formula; symmetry; functional; total (electronic + ionic) dielectric constant
Sc2CoBiO6; R3; ML-r2SCAN; 25.5